Rough figures, taken from calculations and perturbed at random

α-Al2O3, Ge occupying one Al site paired with the C-on-Al substitution at nearest-neighbour distance
functional: approximate HSE06
stabilization energy of the pair in C_Al(0) + Ge_Al(+1) → C_Al–Ge_Al(+1): 0.84 eV

monoclinic HfO2, Sn_Hf substitutional defect and one Cu atom in an interstitial position side by side
functional: approximate HSE06
binding energy of the pair in charge state +3: -0.32 eV